crystal; symmetry; method; estimated electronic band gap [eV]
CaYAgTeSe2; Cmcm; ML-hybrid DFT (HSE06); 1.6